Machine-learning estimates, not calculations

[surrogate r2SCAN+rVV10] body-centered tetragonal Pa (101) on hexagonal La (0001): work of separation W_sep = 2.4 J m⁻²
[surrogate r2SCAN+rVV10] sulvanite-type Cu3VSe4 (110) on monoclinic Bi2In4S9 (001): work of separation W_sep = 0.77 J m⁻²
[surrogate r2SCAN+rVV10] Pnma Pt3Ge2(101) on P63/mmc Ti(0001): work of separation W_sep = 4.35 J m⁻²
[surrogate r2SCAN+rVV10] R-3m LiPb(01-12) on Pnma HfSi(210): work of separation W_sep = 1.4 J m⁻²
[surrogate r2SCAN+rVV10] hexagonal NbAu2 (10-11) on cubic ScAuSn (110) (remark: this method failed a lab check: work of separation): work of separation W_sep = 2.88 J m⁻²
[surrogate r2SCAN+rVV10] Ti (0001) in contact with VN (001) (rock salt type) (remark: this method has passed no lab check, and failed one on pairs that react): work of separation W_sep = 3.91 J m⁻²
[surrogate r2SCAN+rVV10] Bi(0001) on W5Si3(101) (W5Si3 structure) (remark: this method has passed no lab check, and failed one on pairs that react): work of separation W_sep = 1.47 J m⁻²
[surrogate r2SCAN+rVV10] F-43m InP(111)A on Fm-3m Rb2O(111): work of separation W_sep = 0.45 J m⁻²